# A fitted model's guesses for possibly hypothetical materials (not simulated directly)

We ran ML-HSE06 hybrid DFT on Os2As3Te (C2/m) and found that its estimated smallest direct gap is 1.19 eV.
We ran ML-r2SCAN meta-GGA on ScGa3O6 (Pbca) and found that its estimated smallest direct gap is 3.64 eV.
We ran ML-r2SCAN+U on MgCo₂O₄ (magnesium cobaltite) (I4/m, No. 87) and found that its estimated smallest direct gap is 2.29 eV.
We ran ML-HSE06 hybrid DFT on Li₂GaRhSn₂O₈ (P4₃2₁2, No. 96) and found that its estimated smallest direct gap is 3.57 eV.
When BaMgPF (P4/nmm, No. 129) is calculated with ML-r2SCAN meta-GGA, the estimated smallest direct gap is 2.13 eV.
When In₁₅FeO₂₄ (R3, No. 146) is calculated with ML-HSE06 hybrid DFT, the estimated smallest direct gap is 2.69 eV.
We ran ML-r2SCAN+rVV10 on Pb3Po2I2 (C2/m) and found that its estimated smallest direct gap is 0.95 eV.
We ran ML-HSE06 hybrid DFT on SnPBr (P4₁, No. 76) and found that its estimated smallest direct gap is 1.93 eV.
When Ca₆Sc₁₄SeS₂₆ (Pmmm, No. 47) is calculated with ML-HSE06 hybrid DFT, the estimated smallest direct gap is 2.13 eV.
We ran ML-HSE06 hybrid DFT on Ba₂MnZrTe₅ (Cmc2₁, No. 36) and found that its estimated smallest direct gap is 0.79 eV.
When Ca7MgO16 (Pna21) is calculated with ML-r2SCAN meta-GGA, the estimated smallest direct gap is 3.85 eV.
When C₁₉Br₁₄O₃ (P1̄, No. 2) is calculated with ML-HSE06 hybrid DFT, the estimated smallest direct gap is 3.24 eV.
We ran ML-r2SCAN meta-GGA on Nd2Cu2O5 (P42/m) (remark: 4f levels left out) and found that its estimated smallest direct gap is 1.11 eV.
We ran ML-r2SCAN+rVV10 on RbLi₃Na₂I₆ (C2/m, No. 12) and found that its estimated smallest direct gap is 4.54 eV.
When CoRhO2(OH)2 (P3m1) is calculated with ML-HSE06 hybrid DFT, the estimated smallest direct gap is 3.45 eV.
We ran ML-r2SCAN+rVV10 on Ni₅Sb₂O₂ (Ima2, No. 46) and found that its estimated smallest direct gap is 0.43 eV.
We ran ML-HSE06 hybrid DFT on Cs₃Co₂H₉ (P6₃/mmc, No. 194) and found that its estimated smallest direct gap is 3.80 eV.
We ran ML-HSEsol on Cd₇Ag₂Te₇S₃ (R32, No. 155) and found that its estimated smallest direct gap is 1.24 eV.
We ran ML-r2SCAN+rVV10 on C₁₆Br₁₀FeB₁₂ (C2/m, No. 12) and found that its estimated smallest direct gap is 1.26 eV.
We ran ML-r2SCAN+rVV10 on H₂SeBr₆ (C2/c, No. 15) and found that its estimated smallest direct gap is 2.35 eV.
When MgBeSn₂As₂P₂ (P2/m, No. 10) is calculated with ML-HSE06 hybrid DFT, the estimated smallest direct gap is 1.32 eV.
When K₄AuI₃ (Cmmm, No. 65) is calculated with ML-r2SCANh, the estimated smallest direct gap is 4.23 eV.
We ran ML-HSE06 hybrid DFT on RbNdTi₂O₆ (Fm3̄m, No. 225) (remark: 4f levels left out) and found that its estimated smallest direct gap is 3.59 eV.
When AgScNpTe₄ (Imma, No. 74) is calculated with ML-HSE06 hybrid DFT, the estimated smallest direct gap is 0.88 eV.
When BaAl₂S₄ (barium thioaluminate) (Pnma, No. 62) is calculated with ML-HSE06 hybrid DFT, the estimated smallest direct gap is 4.05 eV.
We ran ML-HSE06 hybrid DFT on Ga8BiAs7 (F-43m) and found that its estimated smallest direct gap is 0.48 eV.
When Sc₂TeS₂ (Pnma, No. 62) is calculated with ML-HSE06 hybrid DFT, the estimated smallest direct gap is 1.36 eV.
We ran ML-HSE06 hybrid DFT on Be₂MgS₃ (P3m1, No. 156) and found that its estimated smallest direct gap is 4.55 eV.
We ran ML-r2SCAN meta-GGA on InGaO2 (P41) and found that its estimated smallest direct gap is 1.08 eV.
We ran ML-HSE06 hybrid DFT on RbPuV₂O₈ (C2/m, No. 12) and found that its estimated smallest direct gap is 2.81 eV.
We ran ML-r2SCAN+rVV10 on PtSnO₄ (P2/m, No. 10) and found that its estimated smallest direct gap is 0.70 eV.
When C₆H₆AgTeN₄O₄ (P2, No. 3) is calculated with ML-HSE06 hybrid DFT, the estimated smallest direct gap is 2.50 eV.